Source of all values: a machine-learned model estimating the named method's output, not calculations or measurements. Some random noise has been added.

Using estimated r2SCAN, we find that the relaxed separation energy per unit area for Co(0001) on rhombohedral oxyfluoride-type YOF(0001) with 5.4 atoms/nm² of H trapped beneath the film (remark: not checked against measurements) is about 0.4 J/m2.
Method: estimated r2SCAN; property: impurity-modified work of separation; structure: the Ru(0001)-on-BaO-ended BaZrO3(001) (cubic perovskite structure) interface carrying 12.3 atoms of B per square nanometre (remark: not checked against measurements); value: 1.7 J/m2.
Going by estimated r2SCAN, the interfacial work of separation (both surfaces relaxed, impurity retained by the one that binds it more strongly) for the K(110)-on-Ti-ended Ti2AlN(0001) (211 MAX structure) interface carrying 1.50 ML of Cl (remark: not checked against measurements) should be 0.5 J/m².
In estimated HSE06, the pair stabilization energy (energy saved by combining two neutral defects into a neutral complex) associated with substitutional Sb on the O site and the N-on-O substitution in adjacent positions in the hexagonal La2O3 lattice is about 0.28 eV.
Method: estimated r2SCAN; property: segregation energy per atom (most stable interface position minus a position inside the semiconductor); structure: the H interstitial at the plane of contact between Re (hcp) and Si(110) (remark: an idealized interface); value: -1.3 eV.
Based on estimated HSE06, the association energy (energy released on pairing, with all species neutral) for one Br atom in place of a host P atom and Cl on the P sublattice in adjacent positions in the GaP (F-43m) lattice is estimated at -0.1 eV.
